Properties predicted by machine learning for possibly hypothetical materials (not first-principles results).

At the ML-HSE06 + spin-orbit coupling level, the junction between In0.8125Ga0.1875As0.375P0.625 and In0.4375Ga0.5625As0.5625Sb0.4375, pseudomorphic on InP(001) (remark: this method failed a lab check) shows a hole barrier from the first layer into the second of -0.73 eV.

According to ML-HSE06 + spin-orbit coupling, the junction between Si0.875Ge0.03125Sn0.09375 and Ge, pseudomorphic on Si0.53125Ge0.46875(001) (remark: this method failed a lab check) has a hole barrier from the first layer into the second of -0.63 eV.

According to ML-HSE06 + spin-orbit coupling, the junction between Ge and InAlAs (In fraction 0.875), pseudomorphic on GaAs(001) (remark: this method failed a lab check) has a hole barrier from the first layer into the second of 0.32 eV.

According to ML-HSE06 + spin-orbit coupling, the junction between InAs and Al0.5625Ga0.4375As0.375Sb0.625, pseudomorphic on GaAs(001) (remark: this method failed a lab check) has a hole barrier from the first layer into the second of -0.22 eV.

At the ML-HSE06 + spin-orbit coupling level, the junction between GaAsSb (Sb fraction 0.5) and InAs, pseudomorphic on GaSb(110) (remark: this method failed a lab check) shows a hole barrier from the first layer into the second of 0.44 eV.

According to ML-HSE06 + spin-orbit coupling, the junction between InAs and In0.375Al0.5Ga0.125As0.5Sb0.5, pseudomorphic on GaSb(001) (remark: this method failed a lab check) has a hole barrier from the first layer into the second of -0.15 eV.

According to ML-HSE06 + spin-orbit coupling, the junction between In0.375Al0.625As0.75P0.25 and Hg0.25Cd0.75S0.8125Te0.1875, pseudomorphic on InP(110) (remark: this method failed a lab check) has a hole barrier from the first layer into the second of 0.37 eV.

At the ML-HSE06 + spin-orbit coupling level, the junction between CdSeTe (Te fraction 0.0625) and HgMgSe (Hg fraction 0.125), pseudomorphic on GaSb(001) (remark: this method failed a lab check) shows a hole barrier from the first layer into the second of 0.55 eV.

According to ML-HSE06 + spin-orbit coupling, the junction between CdSeTe (Te fraction 0.9375) and Hg0.5Cd0.5Se0.1875Te0.8125, pseudomorphic on CdTe(001) (remark: this method failed a lab check) has a hole barrier from the first layer into the second of -0.21 eV.

At the ML-HSE06 + spin-orbit coupling level, the junction between HgCdTe (Hg fraction 0.5) and HgSe, pseudomorphic on CdTe(001) (remark: this method failed a lab check) shows a hole barrier from the first layer into the second of 0.10 eV.

According to ML-HSE06 + spin-orbit coupling, the junction between GaAsSb (Sb fraction 0.75) and InAs, pseudomorphic on In0.4375Ga0.5625As(001) (remark: this method failed a lab check) has a hole barrier from the first layer into the second of 0.49 eV.

At the ML-HSE06 + spin-orbit coupling level, Zn0.8125Cd0.1875Se0.3125Te0.6875/AlAs0.5625Sb0.4375 on InAs(001) (remark: this method failed a lab check) shows a hole barrier from the first layer into the second of -0.29 eV.